Compound  Space group  Theory  ΔH_f [eV/atom]
C5H8IN3  P21/c  ML-r2SCAN+rVV10  -0.10
CaBa8Cd4Zn3S16  Cmm2  ML-r2SCANh  -1.77
GdGe26Si26N  R3m  ML-r2SCAN  0.02
MgHfZr2N4  P42/mmc  ML-r2SCAN  -1.81
Zn5Cu9Si3Ni2  P4mm  ML-r2SCAN  -0.10
La2Rh4ZnSi3  P-4m2  ML-r2SCAN  -0.99
Cu4ScTe4  I-42m  ML-r2SCAN  -0.39
Sc3AgZn8  R3  ML-r2SCAN  -0.31